# Values estimated by a neural network for materials that may not exist (not calculations)

When amorphous Al64Si18Ta18 oxide is calculated with ML-DFT-HSE06 (remark: a learned potential made the glass), the estimated energy gap including band tails is 5.12 eV.